# Output of a DFT surrogate for materials that may not exist

Within ML-DFT-r2SCAN, BaGa2Se4 (#66) is found to have a predicted Eg of 2.3 eV.
Within ML-r2SCAN with HSE06's shift, a-Te0.56Si0.44O2 (remark: a learned potential made the glass; this method failed a lab check) is found to have a predicted Tauc-plot optical bandgap of 3.7 eV.
Ba3CaLa3Cu6 (#166) was studied in ML-PBEsol + SOC, where its intrinsic resistivity at 300 K equals 66 uOhm cm.
The (10-13) facet of MgAl2Sb2Se4 (#164) was studied in ML-r2SCAN+rVV10, where its E_surf equals 0.5 J m-2.
Within ML-DFT-r2SCAN, AgCu2AsTe4 (#121) is found to have a formation enthalpy of 0.0 eV per atom.
Within ML-r2SCAN+rVV10 with HSE06 band edges, P212121 BaSiO3(001) on Fd-3m Ge(111) is found to have a valence band discontinuity ΔEv (positive if higher in BaSiO3) of -4.0 eV.
amorphous Si43Mg48Ni9 was studied in ML-DFT-r2SCAN (remark: a learned potential made the glass), where its mass density ρm equals 2.6 g/cc.
Within ML-HSE06 + SOC, In0.5Ga0.5Sb/Cd0.375Mg0.625S0.875Se0.125 on GaSb(001) (remark: this method failed a lab check) is found to have a valence band discontinuity ΔEv (positive if higher in In0.5Ga0.5Sb) of 2.3 eV.
Within ML-r2SCAN and r2SCAN+rVV10, Cs4Cd5PdS8 (#5) is found to have an ε(0) of 10.
Within ML-r2SCAN+U on a learned potential's paths, O migration by the vacancy mechanism in LaCrBi2O8 (C2/c) (charge: -2, path: the easiest) is found to have a diffusion barrier of 0.7 eV.
a-Y0.74Ti0.26O1.63 was studied in ML-r2SCAN+rVV10 (remark: a learned potential made the glass), where its per-atom formation energy equals -3.7 eV per atom.
the junction between Zn0.375Cd0.625Se and In0.3125Al0.6875As0.9375P0.0625, pseudomorphic on InP(001) was studied in ML-HSE06 + SOC (remark: this method failed a lab check), where its conduction band discontinuity ΔEc (positive if higher in In0.3125Al0.6875As0.9375P0.0625) equals 0.7 eV.
Within ML-DFT-r2SCAN, Cu3NbO4 (#121) is found to have a modulus of rigidity of 14 GPa.
Within ML-DFT-r2SCAN, K3Tl3PtO8 (R-3m) is found to have an effective mass of electrons of 0.5 m₀.
Within ML-DFT-r2SCAN, a-ZrO2 covered by AuZr, with 4.5 interfacial O atoms per nm² (remark: a learned potential made the glass) is found to have a W_sep (unrelaxed) of 4.1 J m-2.
Within ML-r2SCAN+rVV10, a-As12Se62Si26 (remark: a learned potential made the glass) is found to have a per-atom formation energy of -0.3 eV per atom.
The (010) surface of Ni2RhSe4 (P-1) was studied in ML-DFT-r2SCAN, where its E_surf equals 0.5 J m-2.
Within ML-DFT-HSE06, Sr3Al2O6 (P42/mnm) is found to have an optical permittivity ε_opt of 3.2.
Within ML-r2SCAN+rVV10, ZnCdGe2P4 (#82) is found to have a direction-averaged phonon thermal conductivity of the isotopically pure crystal at 300 K from the Boltzmann transport equation with r2SCAN of 21 W m-1 K-1.
Cmce Ga(111) on Cmce Ba2PdF6(100) was studied in ML-r2SCAN+rVV10 (remark: this method failed a lab check), where its work of separation (WoS) equals 0.8 J m-2.
The (100) facet of YPtSi (#198) was studied in ML-DFT-r2SCAN, where its E_surf equals 1.5 J m-2.
Within ML-r2SCAN+rVV10 with HSE06 band edges, the rhombohedral Zr3O (0001)/ReO3-type ScF3 (100) contact (remark: this method failed a lab check) is found to have a Schottky barrier height for electrons of 1.7 eV.
a-As12Ge9Sb31Se48 was studied in ML-r2SCAN with HSE06's shift (remark: a learned potential made the glass; this method failed a lab check), where its predicted Tauc-plot optical bandgap equals 1.0 eV.
The (10-11) surface of Sc4C2SI (R-3m) was studied in ML-BEEF-vdW, on RPBE's structures, where its BEEF-vdW adsorption energy of OH equals -1.9 eV.